Approximate values from a learned model for real and hypothetical materials

With ML-DFT-r2SCAN, we obtain for the interchange of one Ba atom and one Sr atom in Ba1 Ge2 Mg1 O8 Sr2 (P$\bar{3}$m1) (charge: 0) an energy to exchange two nearby atoms of 0.60 eV. Calculations on the interchange of one Zr atom and one Cs atom in Cs1 N5 Zr4 (R$\bar{3}$m) (charge: 0) with ML-DFT-r2SCAN yield an energy to exchange two nearby atoms of 4.56 eV. Calculations on the interchange of one C atom and one Mo atom in molybdenum monocarbide (Fm$\bar{3}$m) (charge: 0) with ML-DFT-r2SCAN yield an energy to exchange two nearby atoms of 8.78 eV. With ML-DFT-r2SCAN, we obtain for the interchange of one Mg atom and one Cu atom in Cu3 Mg1 (Fm$\bar{3}$m) (charge: 0) an energy to exchange two nearby atoms of 0.32 eV. With ML-DFT-r2SCAN, we obtain for the interchange of one Sr atom and one Sc atom in In4 Sb8 Sc15 Sr3 (C2/m) (charge: 0) an energy to exchange two nearby atoms of 0.79 eV. With ML-DFT-r2SCAN, we obtain for the interchange of one Au atom and one Pt atom in Au5 Pt1 Y6 (Imma) (charge: 0) an energy to exchange two nearby atoms of -0.04 eV. With ML-DFT-r2SCAN, we obtain for W and Te on each other's sites in WTeSe (P-3m1) (charge: 0) an energy to exchange two nearby atoms of 7.12 eV. Calculations on the interchange of one Nb atom and one Ra atom in Nb4 O15 Ra5 (P$\bar{3}$c1) (charge: 0) with ML-DFT-r2SCAN yield an energy to exchange two nearby atoms of 4.63 eV. With ML-DFT-r2SCAN, we obtain for Ni and Si on each other's sites in YNi2Si2 (I4/mmm) (charge: 0) an energy to exchange two nearby atoms of 1.94 eV. With ML-DFT-r2SCAN, we obtain for the interchange of one B atom and one Ca atom in As1 B1 Ca2 O6 (Cmc2$_{1}$) (charge: 0) an energy to exchange two nearby atoms of 4.16 eV. With ML-DFT-r2SCAN, we obtain for the interchange of one Al atom and one Cr atom in Al1 Cr1 (I4$_{1}$/amd) (charge: 0) an energy to exchange two nearby atoms of 0.69 eV. Calculations on Y and Mg on each other's sites in Y3Mg2VS8 (R-3m) (charge: 0) with ML-r2SCAN+rVV10 yield an energy to exchange two nearby atoms of 0.60 eV. With ML-DFT-r2SCAN, we obtain for the interchange of one V atom and one Mo atom in Mo1 O8 V2 (Cm) (charge: 0) an energy to exchange two nearby atoms of 0.10 eV. With ML-DFT-r2SCAN, we obtain for As and Mg on each other's sites in Mg4As3 (C2/m) (charge: 0) an energy to exchange two nearby atoms of 3.15 eV. With ML-DFT-r2SCAN, we obtain for the interchange of one Fe atom and one As atom in As1 Fe1 Te1 (P2$_{1}$2$_{1}$2) (charge: 0) an energy to exchange two nearby atoms of 3.70 eV. With ML-DFT-r2SCAN, we obtain for the interchange of one B atom and one Ni atom in B14 Ga1 Ni20 (Fm$\bar{3}$m) (charge: 0) an energy to exchange two nearby atoms of 2.07 eV. Calculations on the interchange of one Ag atom and one Pd atom in Ag1 Cl6 Pd1 (P$\bar{1}$) (charge: 0) with ML-DFT-r2SCAN yield an energy to exchange two nearby atoms of 0.60 eV. Calculations on the interchange of one Te atom and one Mo atom in Mo3 O2 Te3 (P$\bar{6}$m2) (charge: 0) with ML-DFT-r2SCAN yield an energy to exchange two nearby atoms of 6.32 eV. With ML-DFT-r2SCAN, we obtain for the interchange of one Fe atom and one Ti atom in Fe7 Pd1 Ti6 Zn1 (Cm) (charge: 0) an energy to exchange two nearby atoms of 0.08 eV. Calculations on the interchange of one Tl atom and one Tc atom in Ni1 O8 Tc2 Tl1 (C2/m) (charge: 0) with ML-r2SCAN+U yield an energy to exchange two nearby atoms of 3.46 eV. With ML-r2SCAN+rVV10, we obtain for the interchange of one Bi atom and one Sb atom in Bi1 S3 Sb1 (Pnma) (charge: 0) an energy to exchange two nearby atoms of 0.05 eV. Calculations on the interchange of one Co atom and one Fe atom in Co2 Fe4 O9 (P$\bar{3}$c1) (charge: 0) with ML-r2SCAN+U yield an energy to exchange two nearby atoms of 0.17 eV. Calculations on the interchange of one Sn atom and one Ba atom in Ruddlesden–Popper Ba$_{3}$Sn$_{2}$O$_{7}$ (charge: 0) with ML-DFT-r2SCAN yield an energy to exchange two nearby atoms of 5.36 eV. With ML-r2SCAN+rVV10, we obtain for the interchange of one Mo atom and one Ti atom in Bi1 Mo1 Ti1 (Cmcm) (charge: 0) an energy to exchange two nearby atoms of 0.58 eV. Calculations on the interchange of one Sr atom and one Mn atom in Mn1 N5 Sr5 (C2/m) (charge: 0) with ML-DFT-r2SCAN yield an energy to exchange two nearby atoms of 4.39 eV. Calculations on the interchange of one Pd atom and one Ru atom in Pd1 Ru1 Zr2 (P4/mmm) (charge: 0) with ML-DFT-r2SCAN yield an energy to exchange two nearby atoms of 0.12 eV. Calculations on the interchange of one Ca atom and one Al atom in C2A (Ima2) (charge: 0) with ML-DFT-r2SCAN yield an energy to exchange two nearby atoms of 3.15 eV. With ML-DFT-r2SCAN, we obtain for the interchange of one Ba atom and one Sr atom in ordered Ba$_{0.75}$Sr$_{0.25}$PtO$_{3}$ (I4mm) (charge: 0) an energy to exchange two nearby atoms of -0.01 eV. Calculations on the interchange of one Bi atom and one Al atom in Ag2 Al1 Bi1 S4 (P$\bar{1}$) (charge: 0) with ML-r2SCAN+rVV10 yield an energy to exchange two nearby atoms of 1.20 eV. Calculations on the interchange of one P atom and one S atom in P2 Pt3 S8 (P$\bar{3}$m1) (charge: 0) with ML-r2SCAN+rVV10 yield an energy to exchange two nearby atoms of 3.01 eV. Calculations on the interchange of one Ru atom and one Si atom in ruthenium monosilicide (Pm$\bar{3}$m) (charge: 0) with ML-DFT-r2SCAN yield an energy to exchange two nearby atoms of 3.96 eV. Calculations on the interchange of one Pt atom and one Pd atom in Pd3 Pt5 (R$\bar{3}$m) (charge: 0) with ML-DFT-r2SCAN yield an energy to exchange two nearby atoms of 0.04 eV.